Output of a DFT surrogate for real and hypothetical materials:

Au3 La3 Sb4 in I-43d, No. 220 / ML-HSE06, on the structure from r2SCAN+rVV10 / electronic permittivity in HSE06: 20.5
Be1 Ca2 Co2 O9 Ra4 in C2/c, No. 15 / ML-HSE06, on the structure from r2SCAN / electronic permittivity: 3.88
Ca3 Mo2 O7 in Cmc21, No. 36 / ML-HSE06 hybrid DFT / electronic permittivity: 5.07
B1 Ca3 O3 P1 in P63/mmc, No. 194 / ML-r2SCAN meta-GGA / electronic permittivity: 4.46
Na4P4O12·4H2O in P21/c, No. 14 / ML-HSE06 hybrid DFT / electronic permittivity: 2.20
Nb2 O35 Sc9 Ta3 Y6 in P-1, No. 2 / ML-HSE06 hybrid DFT / electronic permittivity: 4.34
Gd1 In9 K4 Se14 in I422, No. 97 / ML-r2SCANh / electronic permittivity: 6.10
B1 La1 S3 in P1, No. 1 / ML-r2SCAN and r2SCAN+rVV10 / electronic permittivity: 5.74
Mn2 O4 Ra1 in P2/c, No. 13 / ML-HSE06 hybrid DFT / electronic permittivity: 4.29
Ba2PbSe2F2 in P-1 / ML-HSE06 hybrid DFT / electronic permittivity: 5.21
SrCa5O6 in C2/m / ML-r2SCAN and r2SCAN+rVV10 / electronic permittivity: 3.50
F1 Hg1 Ir1 O2 in P21/c, No. 14 / ML-r2SCAN meta-GGA / electronic permittivity by r2SCAN: 9.5
LuB3S6 in Ibam / ML-r2SCAN meta-GGA / electronic permittivity by r2SCAN: 5.60
Co2 O6 Sr3 in C2/c, No. 15 / ML-HSE06, on the structure from r2SCAN+U+rVV10 / electronic permittivity: 4.47
As3 Be1 La3 Te1 in Pmn21, No. 31 / ML-HSEsol / electronic permittivity: 11.1
RbZr2(AsO4)3 in R-3c / ML-r2SCAN meta-GGA / electronic permittivity by r2SCAN: 3.00
Bi2 Br2 I2 Mn3 O4 in Cmce, No. 64 / ML-HSE06 hybrid DFT / electronic permittivity: 4.94
Ag2 Ge1 Hg1 S4 in I-42m, No. 121 / ML-r2SCAN meta-GGA / electronic permittivity by r2SCAN: 7.85
Cu2 O7 V2 in Im-3, No. 204 / ML-HSE06 hybrid DFT / electronic permittivity: 4.48
Cs3 O8 Sb3 in P-3m1, No. 164 / ML-r2SCAN meta-GGA / electronic permittivity: 3.72
chalcopyrite-type BeSiP2 / ML-r2SCAN meta-GGA / electronic permittivity: 8.5
La1 Na1 O6 Se2 in Pna21, No. 33 / ML-r2SCAN meta-GGA / electronic permittivity by r2SCAN: 3.27
K2 Nb4 O11 in P-1, No. 2 / ML-HSE06 hybrid DFT / electronic permittivity: 4.22
ScAlTiO5 in Cm / ML-r2SCAN meta-GGA / electronic permittivity by r2SCAN: 4.33
MgBeSc2O5 in Pbam / ML-HSE06 hybrid DFT / electronic permittivity: 3.61
Ba10Al3Ga2As5Se25 in Pnma / ML-r2SCAN and r2SCAN+rVV10 / electronic permittivity: 6.39
Ba2 F6 O21 Si6 Sr1 Y6 in P-1, No. 2 / ML-r2SCAN meta-GGA / electronic permittivity by r2SCAN: 2.99
SbAsO4 in P21/c / ML-HSE06 hybrid DFT / electronic permittivity: 3.81
Ba1 Nb4 O9 in P2/c, No. 13 / ML-r2SCAN+U and PBEsol+U / electronic permittivity: 9.1
As3 Ce4 O4 P1 Zn4 in C2/m, No. 12 / ML-HSE06 hybrid DFT / electronic permittivity: 8.4
Ca3 Mg1 O16 Te4 in P2, No. 3 / ML-r2SCAN meta-GGA / electronic permittivity by r2SCAN: 3.35
MgSc2O6 in Amm2 / ML-HSE06 hybrid DFT / electronic permittivity: 3.49